Learned estimates of DFT results for real and hypothetical materials (not calculations)

When the (311) surface of BaLaAlHfO6 (F-43m) is calculated with ML-DFT-r2SCAN, the surface energy γ is 1.47 J/m².